| Formula | Space group | System | Theory | Remark | Result |
|---|---|---|---|---|---|
| RuPd3Ni2LuY | P31m | - | ML-r2SCAN meta-GGA | - | free-carrier plasma frequency 3.16 eV |
| AlPd2Ca | Pnma | (110) surface plane | ML-r2SCAN meta-GGA | - | workfunction 3.67 eV |
| Sc2MoO6 | P42/mnm | - | ML-r2SCAN meta-GGA | - | ΔE_f -3.08 eV atom⁻¹ |
| non-crystalline Ga17Si17Te52Se14 | - | - | ML-r2SCAN with HSE06's shift | a learned potential made the glass; this method failed a lab check | predicted optical band gap E_g from the Tauc plot 1.11 eV |